Surrogate-model predictions

We ran ML-HSE06 on the B_Mg-Fe_Mg pair in MgO [Fm-3m] and found that its pair binding energy for a Fermi level at the valence band's top is 0.08 eV. When O on the C sublattice paired with La on the C sublattice at nearest-neighbour distance in C [Fd-3m] is calculated with ML-estimated HSE06, the complex binding energy for total charge +2 is 4.13 eV. When Ba at a C site next to an O interstitial in 4H-SiC is calculated with ML-HSE06, the binding energy associated with Ba_C(+1) + O_i(0) → Ba_C–O_i(+1) is 1.87 eV. We ran ML-estimated HSE06 on substitutional Lu on the Al site and As on the O sublattice on neighbouring sites in rhombohedral LaAlO3 and found that its pair binding energy (As_O(+1) + Lu_Al(0) → As_O–Lu_Al(+1)) is 0.37 eV. We ran estimated HSE06 on F on the O site paired with a K_i interstitial in β-Ga2O3 and found that its binding energy for E_F pinned at the host's own trapped hole's level is -0.36 eV. We ran surrogate HSE06 on P on the O sublattice as a nearest neighbour of substitutional Te on the O site in crystalline InGaZnO4, with Ga and Zn ordered in rows and found that its binding energy (positive if they attract) (P_O(+5) + Te_O(0) → P_O–Te_O(+5)) is 0.85 eV. We ran estimated HSE06 on Sn on Si's site next to a vacancy of N in β-Si3N4 and found that its pair binding energy for a Fermi level at the valence band's top is 0.86 eV. When Zr in place of one B atom paired with a missing N atom in BN [F-43m] is calculated with estimated HSE06, the binding energy associated with Zr_B(+1) + v_N(0) → Zr_B–v_N(+1) is 3.78 eV.